Estimated by a model fitted to DFT

When Pnma Ir3Si4(100) on Pnma CaH2(001) is calculated with ML-predicted r2SCAN+rVV10 (remark: this method failed a lab check: work of separation), the work of separation is 2.4 J/m².
When cubic SnF3(100) covered by cubic Xe(100) is calculated with ML-predicted r2SCAN+rVV10, the work of separation is 0.26 J/m².
When P6/mmm TaB2(10-11) on P6/mmm SrAg5(10-10) is calculated with ML-predicted r2SCAN+rVV10, the work of separation is 1.86 J/m².
When cubic Ba2MgWO6(111) covered by cubic YPd3(111) is calculated with ML-predicted r2SCAN+rVV10 (remark: this method failed a lab check: work of separation), the work of separation is 2.25 J/m².
We ran ML-predicted r2SCAN+rVV10 on Pnnm CrB4(001) on C2/c SrGa4O7(100) (remark: this method failed a lab check: work of separation) and found that its work of separation is 2.52 J/m².
We ran ML-predicted r2SCAN+rVV10 on trigonal CaIr2P2(0001) covered by orthorhombic SrGa2Te4(010) and found that its work of separation is 1.11 J/m².
When zinc-blende ZnTe(110) covered by tetragonal ZnF2(110) is calculated with ML-predicted r2SCAN+rVV10, the work of separation is 0.31 J/m².
When the Sr(111)/IrO2(100) (rutile type) interface is calculated with ML-predicted r2SCAN+rVV10 (remark: this method has passed no lab check, and failed one on pairs that react), the work of separation is 3.93 J/m².
We ran ML-predicted r2SCAN+rVV10 on orthorhombic Ru2Si(100) covered by tetragonal CoPt(100) and found that its work of separation is 5.01 J/m².
When cubic Pd13Te3(100) covered by orthorhombic CrB(010) is calculated with ML-predicted r2SCAN+rVV10, the work of separation is 3.86 J/m².
We ran ML-predicted r2SCAN+rVV10 on tetragonal Ba3In2O6(001) covered by cubic BaNbO3(100) (remark: this method failed a lab check: work of separation) and found that its work of separation is 3.12 J/m².
We ran ML-predicted r2SCAN+rVV10 on P-3m1 La2O2S(01-11) on R-3m RbTbS2(10-11) and found that its work of separation is 0.76 J/m².